Si<sub>2</sub>In<sub>8</sub>Al in C2/m
functional: ML-r2SCAN
plasma frequency: 6.10 eV

BaAu<sub>6</sub>Sn<sub>4</sub> in P1
functional: ML-r2SCAN
plasma frequency: 3.53 eV